{"formula": "Ir", "sg": "Fm-3m", "case": "dilute limit of Ca doping", "xc": "ML-r2SCAN meta-GGA", "solution energy E_sol (elemental solute reference) [eV]": 0.84}
{"formula": "P-3m1 CaMg2As2(10-11) on P63mc GaN(10-10)", "xc": "ML-r²SCAN+rVV10 with HSE06 band edges", "valence band discontinuity ΔEv (positive if higher in CaMg2As2) [eV]": 1.52}
{"formula": "Ge5H12Se4", "sg": "I-4", "xc": "ML-r²SCAN+rVV10", "modulus of rigidity (G) [GPa]": 5.4}
{"formula": "(110)-oriented Li4IBr2Cl surface", "sg": "Pmn2_1", "xc": "ML-r²SCAN+rVV10", "E_vac − E_VBM [eV]": 7.05}
{"formula": "BaNiAl2", "sg": "P4_2/mnm", "xc": "ML-HSE06 hybrid DFT", "estimated energy gap [eV]": 0.00}
{"formula": "Sr2Ce3TmSe4O4", "sg": "P2_1", "case": "for T = 300 K", "xc": "ML-r2SCAN meta-GGA", "isotope-pure lattice thermal conductivity (LTC) [W/mK]": 2.03}
{"formula": "CsK2OBr", "sg": "Pbcm", "xc": "ML-r²SCAN+rVV10", "effective mass (holes) [m_e]": 2.78}
{"formula": "a-SiO2/a-HfO2 interface with Li–Y oxide interlayer (cation ratio 50:50)", "xc": "ML-r2SCAN meta-GGA", "remark": "a learned potential made the glass; this method failed a lab check; the HfO2 is largely crystalline", "ΔVT [V]": -0.668}
{"formula": "P6_3/mmc Pt2B(0001)/I4/mmm RbAgO(101) interface", "xc": "ML-r²SCAN+rVV10 with HSE06 band edges", "remark": "this method failed a lab check", "Schottky barrier to the conduction band [eV]": 1.30}
{"formula": "CrCoZn6", "sg": "P4/mmm", "case": "Co/Cr site exchange, charge: 0", "xc": "ML-r2SCAN meta-GGA", "energy cost of swapping two nearby atoms [eV]": 0.00}
{"formula": "FeNi on amorphous HfO2", "xc": "ML-r2SCAN meta-GGA", "remark": "a learned potential made the glass", "work of adhesion Wad for rigid separation [J m⁻²]": 2.00}
{"formula": "K8Se3O", "sg": "P-1", "xc": "ML-r²SCAN+rVV10", "remark": "without LO-TO splitting", "top zone-centre optical mode [cm-1]": 268}
{"formula": "Hf0.8Mg0.2O1.8/4H-SiC gate stack", "xc": "ML-r²SCAN with hybrid band edges", "remark": "a learned potential made the glass; this method failed a lab check", "conduction band discontinuity ΔEc (positive if higher in Hf0.8Mg0.2O1.8) [eV]": 0.90}
{"formula": "Ir(111) deposited on wurtzite-type AlN(10−10)", "xc": "ML-r²SCAN+rVV10 with HSE06 band edges", "Schottky barrier to the conduction band [eV]": 3.46}
{"formula": "β-Al1.25Ga0.75O3/β-Ga2O3 heterostructure (substrate: β-AlGaO3(001))", "xc": "an ML model of a dielectric-dependent hybrid + SOC", "remark": "this method failed a lab check", "valence band discontinuity ΔEv (positive if higher in β-Al1.25Ga0.75O3) [eV]": -0.20}
{"formula": "amorphous Ta78Hf13Ti9 oxide", "xc": "ML-r²SCAN+rVV10", "remark": "a learned potential made the glass", "mass density [g/cc]": 7.50}